Surrogate-model predictions

P-3m1 PtTe2(0001)/P21/m V2O5(001) was studied in surrogate r2SCAN+rVV10 (remark: this method failed a lab check: work of separation), where its work of separation equals 0.39 J/m².
F-43m NiMnSb(111)/P63/mcm Zr5Al3C(0001) was studied in surrogate r2SCAN+rVV10, where its work of separation equals 3.28 J/m².
Within surrogate r2SCAN+rVV10, Pm-3n V3Sb(111)/P-62m CaAgP(0001) (remark: this method failed a lab check: work of separation) is found to have a work of separation of 1.78 J/m².
Within surrogate r2SCAN+rVV10, R-3m MoB2(10-11)/P4/mmm TaRu(101) is found to have a work of separation of 5.5 J/m².